Estimated by a model fitted to DFT

Crystal  Method  Work of separation [J/m²]
Fdd2 Y3Ge5(010) deposited on C2/m Sr2Ru3O10(100)  ML-r2SCAN+rVV10  3.1
Pnma Ir2Si(001) deposited on Cmcm SrSn(001)  ML-r2SCAN+rVV10  2.06